cubic RbCl(100)/orthorhombic SiS2(100) stack | ML-r²SCAN+rVV10 (remark: this method failed a lab check) | work per unit area to separate the interface into two free surfaces 0.13 J m-2
P42/mnm TiO2(100) on I4/mmm Sr4P2O(001) | ML-r²SCAN+rVV10 (remark: this method failed a lab check) | work per unit area to separate the interface into two free surfaces 0.93 J m-2
cubic LuNiSb(110)/cubic NaCl(110) stack | ML-r²SCAN+rVV10 (remark: this method failed a lab check) | work per unit area to separate the interface into two free surfaces 0.80 J m-2
cubic YPd3(110)/orthorhombic GeS(100) stack | ML-r²SCAN+rVV10 (remark: this method failed a lab check) | work per unit area to separate the interface into two free surfaces 1.88 J m-2
tetragonal TlInTe2(110)/orthorhombic Rb2PtS2(001) stack, fit 2 | ML-r²SCAN+rVV10 (remark: this method failed a lab check) | work per unit area to separate the interface into two free surfaces 0.45 J m-2
cubic KZnF3(100)/hexagonal CaTa4O11(11-20) stack | ML-r²SCAN+rVV10 (remark: this method failed a lab check) | work per unit area to separate the interface into two free surfaces 1.41 J m-2
monoclinic ZrO2(111)/rhombohedral MgPdF6(01-12) stack | ML-r²SCAN+rVV10 (remark: this method failed a lab check) | work per unit area to separate the interface into two free surfaces 0.83 J m-2
cubic LaSb(100)/rhombohedral RbDyS2(11-20) stack, fit 2 | ML-r²SCAN+rVV10 (remark: this method failed a lab check) | work per unit area to separate the interface into two free surfaces 0.60 J m-2
trigonal PtSe2(0001)/cubic VN(100) stack | ML-r²SCAN+rVV10 (remark: this method failed a lab check) | work per unit area to separate the interface into two free surfaces 0.77 J m-2
h-YInO3(10-10)/monoclinic Nb2O5(100) stack | ML-r²SCAN+rVV10 (remark: this method failed a lab check) | work per unit area to separate the interface into two free surfaces 1.68 J m-2
orthorhombic Li2PdO2(001)/monoclinic SrNb2O6(010) stack | ML-r²SCAN+rVV10 (remark: this method failed a lab check) | work per unit area to separate the interface into two free surfaces 1.23 J m-2
cubic InP(111)B/rhombohedral Bi2Te2S(0001) stack | ML-r²SCAN+rVV10 (remark: this method failed a lab check) | work per unit area to separate the interface into two free surfaces 0.35 J m-2
C-type Gd2O3(110)/tetragonal Hf2Si(211) stack | ML-r²SCAN+rVV10 (remark: this method failed a lab check) | work per unit area to separate the interface into two free surfaces 1.97 J m-2
rhombohedral Bi2Te3(0001)/tetragonal Hf2Si(101) stack | ML-r²SCAN+rVV10 (remark: this method failed a lab check) | work per unit area to separate the interface into two free surfaces 1.61 J m-2
I41/amd YSi2(001) on F-43m AlP(110) | ML-r²SCAN+rVV10 (remark: this method failed a lab check) | work per unit area to separate the interface into two free surfaces 1.07 J m-2
TiO2(112) (I4_1/amd)/orthorhombic ScAlN2(010) [wurtzite (10-10)] stack | ML-r²SCAN+rVV10 (remark: this method failed a lab check) | work per unit area to separate the interface into two free surfaces 1.72 J m-2
P21/m TaSe3(001) on P4mm BaTiO3(100), fit 2 | ML-r²SCAN+rVV10 (remark: this method failed a lab check) | work per unit area to separate the interface into two free surfaces 0.43 J m-2
monoclinic TaSb2(10-1)/orthorhombic Ag2O3(010) stack | ML-r²SCAN+rVV10 (remark: this method failed a lab check) | work per unit area to separate the interface into two free surfaces 4.60 J m-2
rock-salt LiF(100)/cuprite Cu2O(110) stack, fit 2 | ML-r²SCAN+rVV10 (remark: this method failed a lab check) | work per unit area to separate the interface into two free surfaces 0.65 J m-2
loellingite FeAs2(010)/rhombohedral MoS2(0001) stack | ML-r²SCAN+rVV10 (remark: this method failed a lab check) | work per unit area to separate the interface into two free surfaces 0.28 J m-2
orthorhombic CuTe(001)/tetragonal SnO2(110) stack | ML-r²SCAN+rVV10 (remark: this method failed a lab check) | work per unit area to separate the interface into two free surfaces 0.39 J m-2
monoclinic Y2MoO6(010)/orthorhombic AlGaN2(100) [wurtzite (11-20)] stack | ML-r²SCAN+rVV10 (remark: this method failed a lab check) | work per unit area to separate the interface into two free surfaces 2.94 J m-2
cubic BaZrO3(100)/tetragonal AlInP2(001) [zincblende (100)] stack | ML-r²SCAN+rVV10 (remark: this method failed a lab check) | work per unit area to separate the interface into two free surfaces 1.29 J m-2
tetragonal MoSi2(001)/cubic Ge(100) stack, fit 4 | ML-r²SCAN+rVV10 (remark: this method failed a lab check) | work per unit area to separate the interface into two free surfaces 2.05 J m-2
rock-salt InTe(100)/trigonal Se(10-10) stack | ML-r²SCAN+rVV10 (remark: this method failed a lab check) | work per unit area to separate the interface into two free surfaces 0.32 J m-2
cubic CsF(100)/rhombohedral MoB2(10-14) stack | ML-r²SCAN+rVV10 (remark: this method failed a lab check) | work per unit area to separate the interface into two free surfaces 0.56 J m-2
hexagonal Hf5Ge3(10-10)/hexagonal MoS2(0001) stack | ML-r²SCAN+rVV10 (remark: this method failed a lab check) | work per unit area to separate the interface into two free surfaces 1.89 J m-2
orthorhombic Sr2In2O5(100)/fcc Cu(111) stack | ML-r²SCAN+rVV10 (remark: this method failed a lab check) | work per unit area to separate the interface into two free surfaces 2.05 J m-2
hexagonal MoSe2(0001)/monoclinic Cu2SiSe3(010) stack | ML-r²SCAN+rVV10 (remark: this method failed a lab check) | work per unit area to separate the interface into two free surfaces 0.25 J m-2
Pm-3m ScAl3(100) on Fd-3m Si(110) | ML-r²SCAN+rVV10 (remark: this method failed a lab check) | work per unit area to separate the interface into two free surfaces 2.27 J m-2
hexagonal AlN(10-10)/hexagonal CuAlO2(11-20) stack | ML-r²SCAN+rVV10 (remark: this method failed a lab check) | work per unit area to separate the interface into two free surfaces 2.10 J m-2
monoclinic BiVO4(010)/post-perovskite CaPtO3(011) stack | ML-r²SCAN+rVV10 (remark: this method failed a lab check) | work per unit area to separate the interface into two free surfaces 1.64 J m-2